{"compound": "amorphous Ge0.7Zr0.3O2 deposited on GaN", "method": "ML-r²SCAN with hybrid band edges", "remark": "a learned potential made the glass; this method failed a lab check", "electron tunneling barrier [eV]": 1.39}
{"compound": "Ta2B on a SiGe(110) substrate", "method": "ML-r²SCAN with HSE06 band edges", "remark": "this method failed a lab check", "ΦBn [eV]": 0.56}
{"compound": "CdSeTe (Te fraction 0.875)/CdMgTe (Cd fraction 0.125), (001) orientation, at the in-plane lattice constant of MgS0.125Se0.0625Te0.8125", "method": "ML-HSE06+SOC", "remark": "this method failed a lab check", "conduction band lineup (Cd0.125Mg0.875Te measured from CdSe0.125Te0.875) [eV]": 1.01}
{"compound": "Y3Mg2Pt3", "space_group": "P63/mcm", "system": "Y and Mg on each other's sites, charge: 0", "method": "ML-r²SCAN", "swap energy ΔE_swap for two nearby atoms [eV]": 0.78}
{"compound": "Mn4Cu3S8", "space_group": "P-3m1", "method": "ML-r²SCAN", "shear modulus G [GPa]": 30.5}
{"compound": "Al2BiAs", "space_group": "I-42d", "system": "(101) surface, from the bulk band edges", "method": "ML-r²SCAN+rVV10", "ionization potential (IP) [eV]": 5.00}
{"compound": "Zn3MnPo4", "space_group": "Pmn21", "method": "ML-r²SCAN", "estimated energy gap [eV]": 0.67}
{"compound": "CsKS", "space_group": "Pnma", "system": "Cs vacancy", "method": "ML-r²SCAN+rVV10 with HSE06 band edges", "remark": "further charges may be stable", "(0/1-) acceptor level above the valence band [eV]": 0.82}
{"compound": "Mg2Bi2O5", "space_group": "P-1", "system": "neutral Bi vacancy, Bi-rich", "method": "ML-r²SCAN", "formation enthalpy [eV]": 5.42}
{"compound": "Sc4C3", "space_group": "R-3m", "method": "ML-r²SCAN", "heat of formation [eV/atom]": -0.55}
{"compound": "melt-quenched amorphous AlON (43.4 at.% Al, 39.6 at.% O and 17 at.% N)", "method": "ML-r²SCAN", "remark": "a learned potential made the glass", "estimated band gap (tail states included) [eV]": 3.01}
{"compound": "HfNiO4", "space_group": "P2/c", "system": "(1 0 0) facet, from the bulk band edges", "method": "ML-r²SCAN", "ionization potential (IP) [eV]": 7.39}
{"compound": "Ga3NbTi3Sb2O18", "space_group": "Immm", "method": "ML-r²SCAN", "compression modulus [GPa]": 225}
{"compound": "Zn7Fe12Co3Rh15", "space_group": "I4/mmm", "method": "ML-r²SCAN", "shear modulus G [GPa]": 90}
{"compound": "NbK3Se4", "space_group": "Pnma", "system": "chromium replacing niobium", "method": "ML-r²SCAN+rVV10 with HSE06 band edges", "remark": "further charges may be stable", "(1+/0) donor level above the valence band [eV]": 0.61}
{"compound": "Ta5Sb4 on a Si(111) substrate", "method": "ML-r²SCAN", "interface energy per unit area [J/m²]": 0.96}